Machine-learning estimates, not calculations

monoclinic HfO₂, B_Hf-V_O associate by ML-estimated hybrid DFT (HSE06) (remark: shallow levels aren't counted) -> (2+/+) CTL above the VBM 0.63 eV
4H-SiC in P6₃mc, #186, Cl_C-Crᵢ associate by ML-predicted hybrid DFT (HSE06) -> E_b (positive means attraction) for (Cl_C-Crᵢ)••••• from Cl_C••• + Crᵢ•• -2.37 eV
Si-I, Bi_Si-Lu_Si associate by surrogate hybrid DFT (HSE06) (remark: shallow levels aren't counted) -> (2+/+) CTL above the VBM 0.1 eV
baddeleyite (ZrO₂), V_Zr-Coᵢ associate by ML-estimated hybrid DFT (HSE06) (remark: shallow levels aren't counted) -> (+/-) CTL above the VBM 1.59 eV